{"compound": "orthorhombic Ga4LaSr2", "space_group": "Immm, #71", "method": "ML-DFT-r2SCAN", "Drude plasma frequency [eV]": 2.45}
{"compound": "tetragonal Ga2PdCaGe", "space_group": "I4mm, #107", "method": "ML-DFT-r2SCAN", "Drude plasma frequency [eV]": 5.33}
{"compound": "tetragonal Ga4ZrSr2P3", "space_group": "P-4m2, #115", "method": "ML-DFT-r2SCAN", "Drude plasma frequency [eV]": 3.64}
{"compound": "tetragonal SnGe6Te3Pb2S6", "space_group": "P4/nbm, #125", "method": "ML-r2SCAN+rVV10", "Drude plasma frequency [eV]": 0.94}
{"compound": "tetragonal Ga2InPd", "space_group": "P-4, #81", "method": "ML-DFT-r2SCAN", "Drude plasma frequency [eV]": 5.03}
{"compound": "rhombohedral FeIn3IrCa", "space_group": "R-3m, #166", "method": "ML-DFT-r2SCAN", "Drude plasma frequency [eV]": 2.44}
{"compound": "WCrIr2", "space_group": "I4/mmm", "method": "ML-DFT-r2SCAN", "Drude plasma frequency [eV]": 5.22}
{"compound": "tetragonal Zr6YTe4As4", "space_group": "I4/mmm, #139", "method": "ML-DFT-r2SCAN", "Drude plasma frequency [eV]": 3.45}
{"compound": "tetragonal Ta7Cr8Ge8Mo", "space_group": "P4/mmm, #123", "method": "ML-DFT-r2SCAN", "Drude plasma frequency [eV]": 2.35}
{"compound": "monoclinic AuCoCa3", "space_group": "P21/c, #14", "method": "ML-DFT-r2SCAN", "Drude plasma frequency [eV]": 1.75}
{"compound": "tetragonal GaMg2Y", "space_group": "P4/mmm, #123", "method": "ML-DFT-r2SCAN", "Drude plasma frequency [eV]": 4.87}
{"compound": "orthorhombic AlIn4Y", "space_group": "Pmma, #51", "method": "ML-DFT-r2SCAN", "Drude plasma frequency [eV]": 5.03}
{"compound": "tetragonal Mn2ZrSi2", "space_group": "I4/mmm, #139", "method": "ML-DFT-r2SCAN", "Drude plasma frequency [eV]": 3.81}
{"compound": "trigonal Os2Co3Zr4La", "space_group": "P3m1, #156", "method": "ML-DFT-r2SCAN", "Drude plasma frequency [eV]": 2.48}
{"compound": "Mn8V8Ge3Sb", "space_group": "I4mm", "method": "ML-DFT-r2SCAN", "Drude plasma frequency [eV]": 2.50}
{"compound": "hexagonal Sn3YSr2", "space_group": "P-62c, #190", "method": "ML-DFT-r2SCAN", "Drude plasma frequency [eV]": 2.12}